MnGeAsO in P-6m2; ML-r²SCAN+rVV10; bulk modulus: 68 GPa